Y2CuAl3 [Cm]
functional: ML-r²SCAN
stiffness matrix element C66: 63 GPa

Sc10Sn4N3 [I4/mmm]
functional: ML-r²SCAN
stiffness matrix element C66: 70 GPa

Fe6RhRu [P4/mmm]
functional: ML-r²SCAN
stiffness matrix element C66: 89 GPa

Ta2HfC2 [C2/c]
functional: ML-r²SCAN
stiffness matrix element C66: 112 GPa

Pt2ZnAl2 [C2/m]
functional: ML-r²SCAN
stiffness matrix element C66: 76 GPa

Hf3ScIr37Rh7 [Pmmn]
functional: ML-r²SCAN
stiffness matrix element C66: 207 GPa

Hf6CoZn5 [Pmmm]
functional: ML-r²SCAN
stiffness matrix element C66: 79 GPa

La3Ru3Al [Cmcm]
functional: ML-r²SCAN
stiffness matrix element C66: 16 GPa